Rough figures, taken from calculations and perturbed at random

4H-silicon carbide, complex of substitutional arsenic on the silicon site and a carbon vacancy by approximate DFT-HSE06 → pairing energy for (As_{Si}–V_{C})[0] from As_{Si}[+1] + V_{C}[-1] (positive = bound) 2.48 eV